Estimates, from a fitted model

Columns: ML-estimated band gap E_g [eV]; ML-estimated formation enthalpy [eV/atom]; ML-estimated compression modulus [GPa]; ML-estimated melting temperature [K]
Lu0.85CoRh0.15O3 is 1.30 -2.43 213 1929
ErSbO4 (I41/amd) is 4.31 -2.68 152 2112
Sr2SbPSe5 is 1.68 -1.12 32.1 1071
BaAg2SnTe4 is 0.88 -0.64 27.7 1045
TmCd3P3 is 1.08 -0.60 66 1301
MgAl2Se4 is 3.46 -1.24 44.3 1368
MnSbS2I is 1.72 -0.60 30.7 931
SrSc0.25Bi0.75CuS3 is 1.37 -1.22 52 1237
Cs2AgLu0.29Sb0.71Br6 is 2.32 -1.38 22.0 835
CuInSe1.59S0.41 is 1.07 -0.53 59 1200
CuLuOS is 2.86 -2.22 108 1792
Ba6In2SiSe11 is 2.34 -1.70 36.9 1452
K2Te4HfAg2 is 1.72 -0.80 19.7 1096
Rb3DyS3 is 3.14 -1.72 25.9 1268
RbPbCO3H0.25F0.75 is 4.14 -1.76 38.3 936
Cs2GeI6 is 1.27 -0.98 11.4 693